At the ML-HSE06 hybrid DFT level, a (11-1) slab of Li2CuV2O4F6·2H2O (#14) (from the bulk band edges) shows a VBM depth below vacuum of 8.38 eV. According to ML-HSE06 hybrid DFT, a (01-12) slab of SrBi2Se4 (#166) (from the bulk band edges) has a VBM depth below vacuum of 5.14 eV. According to ML-r²SCAN+rVV10, a (331) slab of PtRb2Br6 (#225) (from the bulk band edges) has a VBM depth below vacuum of 6.67 eV. According to ML-HSE06 hybrid DFT, a (1-10) slab of RhGe16F31 (#1) (from the bulk band edges) has a VBM depth below vacuum of 6.69 eV.